Estimates for ideal, clean interfaces

Task: estimate the surrogate r2SCAN+rVV10 result for VRh3(110) deposited on TaO2(110).
Answer: interface separation energy 2.45 J/m2

Q: What does surrogate r2SCAN+rVV10 give for Fm-3m TiC(100) on Cmcm Pd3S(111)?
A: The interface separation energy is 2.4 J/m2.

Q: What does surrogate r2SCAN+rVV10 give for KBr(100) deposited on ScAuSn(110)?
A: The interface separation energy is 0.45 J/m2.

Q: What does surrogate r2SCAN+rVV10 give for Ti3InN(110) deposited on ScB12(110)?
A: The interface separation energy is 5.66 J/m2.

Q: What does surrogate r2SCAN+rVV10 give for AuBr(001) deposited on RuSi(100)?
A: The interface separation energy is 0.67 J/m2.

Q: What does surrogate r2SCAN+rVV10 give for Gd2BiO2(103) deposited on V(100)?
A: The interface separation energy is 2.63 J/m2.

Q: What does surrogate r2SCAN+rVV10 give for ZrS(001) deposited on Sb(01-15)?
A: The interface separation energy is 0.58 J/m2.

Q: What does surrogate r2SCAN+rVV10 give for K3OI(110) deposited on rhombohedral LaAlO3(10-14)?
A: The interface separation energy is 0.4 J/m2.